Machine-learning estimates, not calculations

{"formula": "orthorhombic BaI₂(001)/tetragonal HfO₂(100)", "xc": "estimated r²SCAN+rVV10", "ideal work of separation (W_sep) [J/m2]": 0.6}
{"formula": "TiSi₂(021) [Cmcm]/cubic Rh(110)", "xc": "estimated r²SCAN+rVV10", "ideal work of separation (W_sep) [J/m2]": 5.4}
{"formula": "tetragonal V₃B₂(201)/cubic Li(110)", "xc": "estimated r²SCAN+rVV10", "ideal work of separation (W_sep) [J/m2]": 2.1}
{"formula": "cubic Au(110)/hexagonal Pt₂Si₃(0001)", "xc": "estimated r²SCAN+rVV10", "ideal work of separation (W_sep) [J/m2]": 2.3}
{"formula": "hexagonal WN(0001)/tetragonal Ca₂ZnN₂(001)", "xc": "estimated r²SCAN+rVV10", "remark": "this method failed a lab check: work of separation", "ideal work of separation (W_sep) [J/m2]": 2.2}
{"formula": "Pm-3m FeNi3(111) on P-4m2 CdZnTe2(100) [zincblende (110)]", "xc": "estimated r²SCAN+rVV10", "remark": "this method failed a lab check: work of separation", "ideal work of separation (W_sep) [J/m2]": 1.6}
{"formula": "W(110) [Im3̄m]/tetragonal MnIr(101)", "xc": "estimated r²SCAN+rVV10", "ideal work of separation (W_sep) [J/m2]": 5}
{"formula": "trigonal SrMg₂Sb₂(0001)/tetragonal MgF₂(101)", "xc": "estimated r²SCAN+rVV10", "ideal work of separation (W_sep) [J/m2]": 0.6}
{"formula": "cubic Co₂FeAl(100)/rhombohedral Pt₂Te₃(0001)", "xc": "estimated r²SCAN+rVV10", "ideal work of separation (W_sep) [J/m2]": 1.9}
{"formula": "cubic Co(100)/cubic LiBr(100)", "xc": "estimated r²SCAN+rVV10", "remark": "this method failed a lab check: work of separation", "ideal work of separation (W_sep) [J/m2]": 0.4}
{"formula": "tetragonal MgSiAs₂(101)/cubic CsCl(110)", "xc": "estimated r²SCAN+rVV10", "ideal work of separation (W_sep) [J/m2]": 0.5}
{"formula": "cubic ZrRh₃(111)/cubic CeO₂(110)", "xc": "estimated r²SCAN+rVV10", "remark": "this method failed a lab check: work of separation", "ideal work of separation (W_sep) [J/m2]": 1.9}